Estimates for ideal, clean interfaces

Compound	Theory	Remark	Result
Nb3Au (100) with a Hf3Ge (100) overlayer	ML-r2SCAN+rVV10	-	work of separation (WoS) 4.47 J m-2
cubic cadmium selenide (110) with a Rb2CaH4 (001) overlayer	ML-r2SCAN+rVV10	-	work of separation (WoS) 0.38 J m-2
Zn2PN3 (100) with a sodium bismuthate (0001) overlayer	ML-r2SCAN+rVV10	-	work of separation (WoS) 0.74 J m-2
cobalt(II,III) oxide (111) with a lanthanum ferrite (110) overlayer	ML-r2SCAN+rVV10	-	work of separation (WoS) 1.73 J m-2
Fm-3m Ni(111) on Fm-3m K2S(110)	ML-r2SCAN+rVV10	this method failed a lab check: work of separation	work of separation (WoS) 1.02 J m-2
tin telluride (100) with a pentamolybdenum trisilicide (110) overlayer	ML-r2SCAN+rVV10	this method failed a lab check: work of separation	work of separation (WoS) 2.15 J m-2
Pm-3n Nb3Au(100) on P63/mmc Tl(10-10)	ML-r2SCAN+rVV10	-	work of separation (WoS) 1.96 J m-2
Ba2NF (0001) with a Ta2GaC (0001) overlayer	ML-r2SCAN+rVV10	this method failed a lab check: work of separation	work of separation (WoS) 1.29 J m-2
copper cadmium tin sulfide (001) with an iron diphosphide (101) overlayer	ML-r2SCAN+rVV10	-	work of separation (WoS) 0.94 J m-2
RbLaO2 (0001) with a CuBSe2 (110) overlayer	ML-r2SCAN+rVV10	-	work of separation (WoS) 0.28 J m-2
thorium mononitride (100) with a BaPd (111) overlayer	ML-r2SCAN+rVV10	-	work of separation (WoS) 1.28 J m-2
baddeleyite-structured zirconia (111)/platinum (111) interface	ML-r2SCAN+rVV10	this method failed a lab check: a work of adhesion's change between two substrates	interfacial cleavage energy 1.24 J m-2
SrZnF4 (101) with an iridium monosilicide (010) overlayer	ML-r2SCAN+rVV10	this method failed a lab check: work of separation	work of separation (WoS) 1.56 J m-2
molybdenum (110) with a LaGa2 (0001) overlayer	ML-r2SCAN+rVV10	-	work of separation (WoS) 3.66 J m-2
orthorhombic bismuth vanadate (010) with a TiRu (111) overlayer	ML-r2SCAN+rVV10	this method failed a lab check: work of separation	work of separation (WoS) 2.49 J m-2
LuMg (100) with an YIr2 (111) overlayer	ML-r2SCAN+rVV10	-	work of separation (WoS) 3.68 J m-2